Neural-network predictions for real and hypothetical materials.

hafnium(IV) carbonate (Hf(CO₃)₂) in P6₃/mmc | ML-r2SCAN+rVV10 | conduction-band effective mass 0.9 m_e
Rb₂PdPt₂S₄ in Fmmm | ML-r2SCAN+rVV10 | conduction-band effective mass 1.1 m_e
ZrSb₄O₈ in P4̄b2 | ML-r²SCAN | conduction-band effective mass 1.0 m_e
Pr₃GeN₃Se₂ in R3̄ | ML-r²SCAN | conduction-band effective mass 1.2 m_e
MnSn₂Cl₆ in C2/m | ML-r2SCAN+rVV10 | conduction-band effective mass 0.7 m_e
CdIn₄P₄Te in R3m | ML-HSE06 with spin-orbit coupling where it matters, over all directions | conduction-band effective mass 0.08 m_e
Mg3Mn3Fe2Cu2Se10 in P-1 | ML-r²SCAN | conduction-band effective mass 4 m_e
RbCeAlS4 in P21/m | ML-r2SCAN+rVV10 | conduction-band effective mass 27 m_e
Ra2PbPtO6 in Amm2 | ML-r2SCAN, without spin-orbit coupling, over all directions | conduction-band effective mass 0.5 m_e
TlRbLi₂OCl₂ in I4mm | ML-r2SCAN+rVV10 | conduction-band effective mass 0.6 m_e
Mg₂SnS₂Cl₄ in P3̄m1 | ML-r2SCAN+rVV10 | conduction-band effective mass 0.6 m_e
C₂₄H₂₂Na₂O₁₂P₄ in P1̄ | ML-r2SCAN+rVV10, without spin-orbit coupling, over all directions | conduction-band effective mass 6 m_e
Rb₂Cu₂NpSe₄ in C2/m | ML-r²SCAN | conduction-band effective mass 5 m_e
NiInF₅ in Immm | ML-r²SCAN | conduction-band effective mass 0.6 m_e
inverse trirutile Mn₂TeO₆ in P4₂/mnm | ML-r2SCAN+U | conduction-band effective mass 2.2 m_e
Ca2MgAlGeP3 in P21 | ML-r²SCAN | conduction-band effective mass 0.4 m_e